Machine-learning estimates for materials that may not exist (not first-principles results)

Crystal & Space group & Case & Functional & Remark & Result \\
\hline
AlV & R-3m & (01-18) surface & ML-r2SCAN+D4 & - & specific surface energy 1.84 J/m^2 \\
strontium copper oxide (Sr$_{3}$CuO) & C2/m & - & ML-r2SCAN+rVV10 & - & E$_{f}$ -1.07 eV/atom \\
AuSb$_{2}$/GaN(0001) metal-semiconductor junction & - & - & ML-r2SCAN with HSE06 band edges & this method failed a lab check & Schottky barrier height for electrons 0.71 eV \\
intermetallic Ti$_{2}$ZrPt & P4/mmm & - & ML-DFT-r2SCAN & - & free-carrier plasma frequency 3.86 eV \\
YMgPt & P4/nmm & - & ML-DFT-r2SCAN & - & rigidity modulus 19.5 GPa \\
interface between NbSi and amorphous Al$_{2}$O$_{3}$, with 7 interfacial O atoms per nm² & - & - & ML-DFT-r2SCAN & a learned potential made the glass; this method failed a lab check & effective metal work function 4.63 eV \\
As(0001)/single-layer GaSe junction & - & - & ML-r2SCAN+rVV10 & - & unrelaxed work of adhesion 0.24 J/m^2 \\
BaSiN & P4/nmm & - & ML-r2SCAN+rVV10 & - & bulk elastic modulus 58 GPa \\